Estimated by a model fitted to DFT

monoclinic zirconium(IV) oxide in P2₁/c, No. 14, Mn_Zr–As_O center | ML-estimated hybrid DFT (HSE06) (remark: shallow levels aren't counted) | ε(3+/2+) − Ev 1.89 eV
4H-carborundum in P6₃mc, No. 186, Va_Si–Au_Si center | surrogate hybrid DFT (HSE06) (remark: shallow levels aren't counted) | ε(3−/4−) − Ev 3.13 eV
monoclinic HfO2 in P21/c, interstitial Mn next to interstitial N | ML-hybrid DFT (HSE06) (remark: shallow levels aren't counted) | ε(1−/2−) − Ev 3.66 eV
α-quartz silicon(IV) oxide in P3₂21, No. 154, Cuᵢ–Li_Si center | estimated hybrid DFT (HSE06) (remark: shallow levels aren't counted) | ε(2+/1+) − Ev 0.27 eV
cubic gallium monoarsenide, Niᵢ–Mnᵢ center | ML-hybrid DFT (HSE06) (remark: shallow levels aren't counted) | ε(1+/0) − Ev 0.88 eV
rutile tin(IV) oxide in P4₂/mnm, No. 136, Ta_Sn–P_O center | estimated hybrid DFT (HSE06) (remark: shallow levels aren't counted) | ε(4+/2+) − Ev 1.18 eV
wurtzite aluminium nitride in P6₃mc, No. 186, Li_Al–As_N center | estimated hybrid DFT (HSE06) (remark: shallow levels aren't counted) | ε(0/1−) − Ev 2.23 eV
cubic calcium difluoride in Fm3̄m, No. 225, Sc_Ca–Mg_Ca center | ML-predicted hybrid DFT (HSE06) (remark: shallow levels aren't counted) | ε(0/1−) − Ev 8.54 eV
cuprite red copper oxide, Hᵢ–Al_Cu center | surrogate hybrid DFT (HSE06) (remark: shallow levels aren't counted) | ε(2+/1+) − Ev 0.08 eV
α-Al2O3 in R-3c, Li on Al's site next to Ti on Al's site | ML-predicted hybrid DFT (HSE06) (remark: shallow levels aren't counted) | ε(2−/3−) − Ev 7.37 eV
diamond cubic elemental silicon in Fd3̄m, No. 227, Siᵢ–Nᵢ center | estimated hybrid DFT (HSE06) (remark: shallow levels aren't counted) | ε(1+/1−) − Ev 1.09 eV
β-Ga2O3 in C2/m, N on O's site next to Sn on Ga's site | surrogate hybrid DFT (HSE06) (remark: shallow levels aren't counted) | ε(2+/1+) − Ev 1.1 eV
diamond (carbon), Mnᵢ–Liᵢ center | estimated hybrid DFT (HSE06) (remark: shallow levels aren't counted) | ε(3+/2+) − Ev 0.67 eV
wurtzite GaN in P63mc, vacancy of Ga next to a vacancy of Ga | surrogate hybrid DFT (HSE06) (remark: shallow levels aren't counted) | ε(0/1−) − Ev 1.6 eV
monoclinic hafnium zirconate in Pc, No. 7, Va_Zr–Re_Zr center, alloy in an ordered configuration | ML-hybrid DFT (HSE06) (remark: shallow levels aren't counted) | ε(3−/4−) − Ev 4.26 eV
2H-tungsten(IV) sulfide, Nb_W–Ag_W center | ML-hybrid DFT (HSE06) (remark: shallow levels aren't counted) | ε(2−/3−) − Ev 1.37 eV
2H-MoS2 in P63/mmc, N on S's site next to a vacancy of S | surrogate hybrid DFT (HSE06) (remark: shallow levels aren't counted) | ε(1+/0) − Ev 0.25 eV
hexagonal germanium(IV) oxide, Hf_Ge–Ca_Ge center | ML-hybrid DFT (HSE06) (remark: shallow levels aren't counted) | ε(1−/2−) − Ev 2.94 eV
h-boron nitride in P6₃/mmc, No. 194, Feᵢ–Coᵢ center | ML-hybrid DFT (HSE06) (remark: shallow levels aren't counted) | ε(1+/0) − Ev 3.63 eV
wurtzite zinc monoxide in P6₃mc, No. 186, Ti_Zn–Nb_Zn center | ML-estimated hybrid DFT (HSE06) (remark: shallow levels aren't counted) | ε(4+/3+) − Ev 1.19 eV
zinc-blende gallium monophosphide in F4̄3m, No. 216, Zr_Ga–Fe_Ga center | ML-estimated hybrid DFT (HSE06) (remark: shallow levels aren't counted) | ε(0/1−) − Ev 2.12 eV
monoclinic indium gallium zinc oxide in P2/m, No. 10, Sn_Zn–Sb_Zn center, alloy in an ordered configuration | ML-predicted hybrid DFT (HSE06) (remark: shallow levels aren't counted) | ε(3+/2+) − Ev 2.7 eV
MgO in Fm-3m, In on Mg's site next to Sc on Mg's site | ML-estimated hybrid DFT (HSE06) (remark: shallow levels aren't counted) | ε(0/1−) − Ev 6.38 eV
CuAu-I ordered InGaAs2 in P-4m2, Hf on Ga's site next to a vacancy of In, an ordered alloy | ML-estimated hybrid DFT (HSE06) (remark: shallow levels aren't counted) | ε(1−/2−) − Ev 0.56 eV
zircon-type hafnium(IV) silicate, Coᵢ–Va_O center | estimated hybrid DFT (HSE06) (remark: shallow levels aren't counted) | ε(5+/4+) − Ev 0.31 eV
C-type yttrium sesquioxide, Ge_Y–Cu_Y center | ML-estimated hybrid DFT (HSE06) (remark: shallow levels aren't counted) | ε(1+/0) − Ev 1.42 eV
zinc-blende gallium(III) antimonide in F4̄3m, No. 216, Zn_Ga–Fe_Ga center | ML-hybrid DFT (HSE06) (remark: shallow levels aren't counted) | ε(1−/2−) − Ev 0.19 eV
zinc-blende SiGe in F4̄3m, No. 216, Pd_Ge–P_Si center, alloy in an ordered configuration | estimated hybrid DFT (HSE06) (remark: shallow levels aren't counted) | ε(1+/0) − Ev 0.27 eV
sphalerite zinc telluride, Mn_Zn–Fe_Zn center | estimated hybrid DFT (HSE06) (remark: shallow levels aren't counted) | ε(0/1−) − Ev 1.43 eV
β-trisilicon tetranitride, Y_Si–Si_N center | surrogate hybrid DFT (HSE06) (remark: shallow levels aren't counted) | ε(4+/3+) − Ev 0.61 eV
antiferrodistortive strontium titanium trioxide, Cuᵢ–Cd_Sr center | surrogate hybrid DFT (HSE06) (remark: shallow levels aren't counted) | ε(2+/1+) − Ev 1.7 eV